Surrogate-model predictions (not simulated directly)

ML-r2SCAN run on La2Ni [C2/m] finished: G-modulus = 12.0 GPa
ML-r2SCAN run on Ba8Ta3C4N5 [P6_3/mmc] finished: G-modulus = 22.3 GPa
ML-r²SCAN+rVV10 run on BaBi2S4 [Cmcm] finished: G-modulus = 25.4 GPa
ML-r2SCAN run on Li4ZnN3H3 [Imm2] finished: G-modulus = 32.2 GPa
ML-r2SCAN run on Sr7Al13 [P-3m1] finished: G-modulus = 35.3 GPa
ML-r2SCAN run on Ti3CoB7 [Cmcm] finished: G-modulus = 220 GPa
ML-r2SCAN run on KCu3S2 [C2/m] finished: G-modulus = 22.3 GPa
ML-r2SCAN run on Y2ScSe3 [Immm] finished: G-modulus = 38.9 GPa
ML-r²SCAN+rVV10 run on AlBiMo5O18 [Pmma] finished: G-modulus = 29.7 GPa
ML-r2SCAN run on CoZnInGa [P6/mmm] finished: G-modulus = 56 GPa
ML-r2SCAN run on Tm6Al6Zn2Cu9Ge5 [P2/m] finished: G-modulus = 70 GPa
ML-r2SCAN run on La3Te5 [P6_3/mcm] finished: G-modulus = 25.7 GPa